crystal  symmetry  theory  E_onset (direct absorption, α = 10/μm) [eV]
K2Ga2As2O  C2/m  ML-r2SCAN+rVV10 shifted to the HSE06 gap  2.73
NaKSb2O4  C2  ML-r2SCAN shifted to the HSE06 gap  3.95
Th4ScCuNi3S12  Cmcm  ML-r2SCAN shifted to the HSE06 gap  2.05
lead molybdenum fluoride PbMoF7  P2_1/m  ML-r2SCAN+U shifted to the HSE06 gap  5.34
KW2O3  R-3m  ML-r2SCAN shifted to the HSE06 gap  1.73
yttrium uranium arsenide YUAs3  C2/c  ML-r2SCAN shifted to the HSE06 gap  1.28
SrLi2SiSe3S  I222  ML-r2SCAN shifted to the HSE06 gap  4.67
cobaltic fluoride  Pnma  ML-r2SCAN shifted to the HSE06 gap  4.16